Properties predicted by machine learning for possibly hypothetical materials:

Ba2MoO4 [Pnma] was studied in ML-r2SCAN meta-GGA (remark: without LO-TO splitting), where its top zone-centre optical mode equals 763 1/cm.

CsGa(NH2)4 [P4/n] was studied in ML-r2SCAN+rVV10 (remark: without LO-TO splitting), where its top zone-centre optical mode equals 3655 1/cm.

Within ML-r2SCAN meta-GGA, the nickel platinum fluoride NiPtF₆ [P1̄] (remark: without LO-TO splitting) is found to have a top zone-centre optical mode of 612 1/cm.

Within ML-r2SCAN+rVV10, MgZnTe2 [Pmn21] (remark: without LO-TO splitting) is found to have a top zone-centre optical mode of 275 1/cm.

Within ML-r2SCAN+U+rVV10, the rubidium manganese chloride Rb₃MnCl₅ [I4/mcm] (remark: without LO-TO splitting) is found to have a top zone-centre optical mode of 318 1/cm.

the iron indium scandium oxide FeIn₂ScO₆ [R3] was studied in ML-r2SCAN+U (remark: without LO-TO splitting), where its top zone-centre optical mode equals 640 1/cm.

praseodymium oxyiodide [P4/nmm] was studied in ML-r2SCAN+rVV10 (remark: without LO-TO splitting), where its top zone-centre optical mode equals 479 1/cm.

RaCaPF [P4/nmm] was studied in ML-r2SCAN meta-GGA (remark: without LO-TO splitting), where its top zone-centre optical mode equals 319 1/cm.

DyAuPb [P-62m] was studied in ML-r2SCAN meta-GGA (remark: without LO-TO splitting), where its top zone-centre optical mode equals 136 1/cm.

Within ML-r2SCAN meta-GGA, Li₁₄Cd₇Ge₁₁Te₃Se₁₄S₁₅ [P1] (remark: without LO-TO splitting) is found to have a top zone-centre optical mode of 412 1/cm.

Within ML-r2SCAN meta-GGA, the Ba-Pt-Sn compound BaPtSn₃ [I4mm] (remark: without LO-TO splitting) is found to have a top zone-centre optical mode of 167 1/cm.

Within ML-HSEsol, ordered ZnTe₀.₅S₀.₅ [P4̄m2] (remark: without LO-TO splitting) is found to have a top zone-centre optical mode of 280 1/cm.

Within ML-r2SCAN meta-GGA, Tm₄Co₃Ge₄Ru [I4/mmm] (remark: without LO-TO splitting) is found to have a top zone-centre optical mode of 280 1/cm.

LaSc3 [Fm-3m] was studied in ML-r2SCAN meta-GGA (remark: without LO-TO splitting), where its top zone-centre optical mode equals 177 1/cm.

Within ML-r2SCAN meta-GGA, silver antimonate [R3̄] (remark: without LO-TO splitting) is found to have a top zone-centre optical mode of 651 1/cm.

PtGeSe [Pca2₁] was studied in ML-r2SCAN meta-GGA (remark: without LO-TO splitting), where its top zone-centre optical mode equals 259 1/cm.